Estimated by a model fitted to DFT

Within estimated HSE06, the C_As substitutional defect in the first coordination shell of Ti at a site normally held by Ga in zinc-blende GaAs is found to have an energy released by the reaction C_As(-1) + Ti_Ga(+1) → C_As–Ti_Ga(0) of 0.37 eV.

Within ML-HSE06, C on O's site next to Cu on Hf's site in monoclinic HfO2 in P21/c is found to have a binding energy of the complex formed via C_O(0) + Cu_Hf(-2) → C_O–Cu_Hf(-2) of 2.41 eV.

Within estimated HSE06, the C-on-O substitution with S at a site normally held by O as its nearest neighbour in monoclinic ZrO2 (remark: shallow levels aren't counted) is found to have a transition level above valence band (0/-2) of 3.6 eV.

Pd interstitial carrying total charge 0 in bulk 2H-WS2 was studied in estimated r2SCAN, where its hopping barrier for long-range diffusion equals 1 eV.

A complex of an extra, interstitial Cr atom and a N interstitial in 4H-SiC was studied in ML-predicted HSE06 (remark: shallow levels aren't counted), where its transition level above valence band (+1/0) equals 1.98 eV.

Within estimated HSE06, the Ca_Si substitutional defect and P at a site normally held by Si side by side in β-Si3N4 is found to have a fixed-charge binding energy for Ca_Si(0) + P_Si(+1) → Ca_Si–P_Si(+1) of 0.84 eV.

Within surrogate HSE06, the Cd_Zn-Mn_i pair in zinc-blende ZnS in F-43m is found to have a neutral complex dissociation energy of 0.27 eV.

Within surrogate HSE06, the nearest-neighbour configuration of Y substituting for Ga and a single Mg atom replacing Ga in wurtzite GaN in P63mc is found to have a fixed-charge binding energy for Mg_Ga(-1) + Y_Ga(0) → Mg_Ga–Y_Ga(-1) of 0.01 eV.